Machine-learning estimates, not calculations

monoclinic zirconia, Li(Zr)–Ca(Zr) complex
functional: surrogate HSE06
remark: shallow levels aren't counted
(0/−) acceptor level above the valence band: 1.05 eV

4H-silicon carbide, Be(Si)–Au(Si) complex
functional: estimated HSE06
binding energy E_b (E_F at the CBM, > 0 is attractive): -1.66 eV

YOF (space group R-3m), N migration by the interstitial mechanism, rhombohedral, charge +3
functional: ML-HSE06
migration barrier: 1.3 eV

hafnium oxide (space group Pca21), Te diffusing interstitially, polar orthorhombic, doubly negative
functional: surrogate r2SCAN
migration barrier: 1.2 eV

2H-tungsten diselenide (space group P63/mmc), Ti(W)–Ta(W) complex
functional: ML-predicted HSE06
binding energy E_b (neutral pair from neutral constituents, > 0 is attractive): 0.09 eV

gallium nitride, Be(i)–Nb(Ga) complex
functional: estimated HSE06
remark: shallow levels aren't counted
(3+/2+) triple donor level below the conduction band: 1.79 eV

silicon, vacancy-mediated Sb diffusion on the Si sublattice, net charge 0
functional: ML-predicted r2SCAN
migration barrier: 1.27 eV

aluminum nitride, Mn(i)–Y(Al) complex
functional: ML-predicted HSE06
binding energy E_b (Y(Al)^{×} + Mn(i)^{••} -> (Y(Al)-Mn(i))^{••}, > 0 is attractive): 0.32 eV